# Approximate values from a learned model for real and hypothetical materials (not calculations)

Compound & Symmetry & Theory & Remark & Predicted band gap [eV] \\
\hline
Se₁₀H₃₂BaN₂O₁₄P₄ & P1̄, #2 & ML-DFT-HSE06 & - & 3.11 \\
ordered Cs₁.₅Rb₀.₅ZnCl₄ & P3̄m1, #164 & ML-HSEsol & - & 6.04 \\
Na3NdP2 & P-3m1 & ML-DFT-HSE06 & 4f levels left out & 1.17 \\
Sn₆Ge₉Te₁₀Se₃S₂ & Cc, #9 & ML-DD-r2SCANH with spin-orbit coupling & - & 0.57 \\
NbScO₄ & P2₁/c, #14 & ML-GW (G₀W₀@r2SCAN) & - & 4.27 \\
AlSmSr₂O₅ & Fmmm, #69 & ML-DFT-HSE06 & 4f levels left out & 4.96 \\
BaCu₂As₂O₈ & P1̄, #2 & ML-DFT-HSE06 & - & 4.09 \\
Sm₂ZrNa₂Se₆ & C2/m, #12 & ML-DFT-HSE06 & 4f levels left out & 2.10 \\
MnP4O11 & P21/c & ML-DFT-HSE06 & - & 5.42 \\
Mn2CrSnTe6 & R3 & ML-DFT-HSE06 & - & 0.00 \\
ScVWO7 & P-1 & ML-DFT-HSE06 & - & 4.30 \\
V₄BaAs₂O₁₁ & P2/m, #10 & ML-DFT-HSE06 & - & 2.36 \\